# Machine-learning estimates for materials that may not exist (not calculations)

[ML-r2SCAN+rVV10 with HSE06 band edges] P63/mmc Co(10-11) contact to I-42d AgInSe2(110) (remark: this method failed a lab check): electron injection barrier = -0.38 eV
[ML-r2SCAN+rVV10 with HSE06 band edges] Pa-3 PdSb2(100) contact to Fm-3m SrSe(100) (remark: this method failed a lab check): electron injection barrier = 1.79 eV
[ML-r2SCAN+rVV10 with HSE06 band edges] Fm-3m ZrN(100) on C2/m ZnV2O6(001) (remark: this method failed a lab check): electron injection barrier = 0.46 eV
[ML-r2SCAN+rVV10 with HSE06 band edges] Fm-3m Co2FeGa(111) on C2/c Nb2O5(100) (remark: this method failed a lab check): electron injection barrier = 0.40 eV
[ML-r2SCAN+rVV10 with HSE06 band edges] Pm-3m ScPd3(100) contact to Pmc21 AlInN2(100) [wurtzite (11-20)] (remark: this method failed a lab check): electron injection barrier = 0.77 eV
[ML-r2SCAN+rVV10 with HSE06 band edges] I41/amd YSi2(101) contact to R3m InSe(0001) (remark: this method failed a lab check): electron injection barrier = -0.02 eV
[ML-r2SCAN+rVV10 with HSE06 band edges] Pm-3m LaZn(111) on F-43m YPtSb(110) (remark: this method failed a lab check): electron injection barrier = 0.67 eV
[ML-r2SCAN+rVV10 with HSE06 band edges] P-3m1 Sc2C(0001) contact to I-42d CdGeAs2(100) (remark: this method failed a lab check): electron injection barrier = -0.05 eV
[ML-r2SCAN+rVV10 with HSE06 band edges] P4/mmm TaRu(110) contact to I4/mmm Ba2ZrO4(110) (remark: this method failed a lab check): electron injection barrier = 0.63 eV
[ML-r2SCAN+rVV10 with HSE06 band edges] Pnma TiB(101) on P63/mmc MoS2(0001), fit 2 (remark: this method failed a lab check): electron injection barrier = 0.60 eV
[ML-r2SCAN+rVV10 with HSE06 band edges] Pnma PtSi(100) contact to P63/mmc WS2(0001) (remark: this method failed a lab check): electron injection barrier = 0.65 eV
[ML-r2SCAN+rVV10 with HSE06 band edges] P6/mmm TiB2(10-11) contact to P-3m1 CaMg2As2(0001) (remark: this method failed a lab check): electron injection barrier = 0.80 eV
[ML-r2SCAN+rVV10 with HSE06 band edges] Pnma TiSi(210) contact to R-3m Bi2Se3(0001) (remark: this method failed a lab check): electron injection barrier = -0.85 eV
[ML-r2SCAN+rVV10 with HSE06 band edges] Pbcn Mo2C(010) contact to Fm-3m HfO2(110) (remark: this method failed a lab check): electron injection barrier = 1.55 eV
[ML-r2SCAN+rVV10 with HSE06 band edges] Fm-3m Ir(111) contact to P-3m1 ZrS2(0001) (remark: this method failed a lab check): electron injection barrier = 0.28 eV
[ML-r2SCAN+rVV10 with HSE06 band edges] P63/mmc PtSn(10-10) on I-4 Cu2ZnSnS4(100) (remark: this method failed a lab check): electron injection barrier = 0.61 eV
[ML-r2SCAN+rVV10 with HSE06 band edges] P63/mmc Hf(0001) contact to R-3m NaTlO2(10-14) (remark: this method failed a lab check): electron injection barrier = -0.59 eV
[ML-r2SCAN+rVV10 with HSE06 band edges] Pnma Ir2Si(001) on Pnma Sb2Se3(101) (remark: this method failed a lab check): electron injection barrier = 0.85 eV
[ML-r2SCAN+rVV10 with HSE06 band edges] Pm-3m NbO(100) contact to Pcca BiGaO3(100) (remark: this method failed a lab check): electron injection barrier = 0.45 eV
[ML-r2SCAN+rVV10 with HSE06 band edges] Im-3m Fe(100) contact to C2/m Ga2O3(100) (remark: this method failed a lab check): electron injection barrier = 0.06 eV
[ML-r2SCAN+rVV10 with HSE06 band edges] Fd-3m LaRu2(111) contact to R-3m GaGeTe(0001) (remark: this method failed a lab check): electron injection barrier = 0.38 eV
[ML-r2SCAN+rVV10 with HSE06 band edges] Fm-3m Ag(111) contact to P-3m1 SrMg2Sb2(0001) (remark: this method failed a lab check): electron injection barrier = 0.59 eV
[ML-r2SCAN+rVV10 with HSE06 band edges] P4/mmm TaRu(101) contact to I-42d CaGeN2(100) (remark: this method failed a lab check): electron injection barrier = 1.87 eV
[ML-r2SCAN+rVV10 with HSE06 band edges] Fm-3m Al(100) contact to P4/nmm BaHI(001) (remark: this method failed a lab check): electron injection barrier = 1.66 eV